| compound | method | remark | electron barrier [eV] |
|---|---|---|---|
| amorphous Lu0.7Zr0.3O1.65 on Si | ML-r2SCAN with hybrid band edges | a learned potential made the glass; this method failed a lab check | 1.70 |